| Compound | Symmetry | Method | Remark | Estimated Eg^dir [eV] |
|---|---|---|---|---|
| orthorhombic C₄H₇GaN₈ | Ibam | ML-r2SCAN+rVV10 | - | 4.40 |
| monoclinic Zr₂MgN₂Te₂ | C2/m | ML-HSE06 | - | 1.28 |
| trigonal PmTiSbO₆ | P312 | ML-r2SCAN | 4f levels left out | 3.59 |
| orthorhombic CsHo₂Ag₃Te₅ | Cmcm | ML-HSE06 | 4f levels left out | 1.77 |
| monoclinic RbPaS₃ | P2₁/c | ML-HSE06 | - | 2.40 |
| orthorhombic BiI₂Cl | Cmcm | ML-r2SCAN+rVV10 | - | 2.36 |
| C10H10MgNO3S | P-1 | ML-HSE06 | - | 4.02 |
| monoclinic Fr₃Np₃Ge₄S₁₅ | P2₁ | ML-HSE06 | - | 2.61 |
| hexagonal LaInSn₆S₁₁ | P6₃ | ML-r2SCAN+rVV10 | - | 1.57 |
| GeSiSe3 | Ima2 | ML-r2SCAN+rVV10 | - | 1.53 |
| AgAl5S8 | P-42m | ML-HSE06 | - | 3.10 |
| monoclinic C₁₂H₆Br₄O₄S | C2/c | ML-HSE06 | - | 4.01 |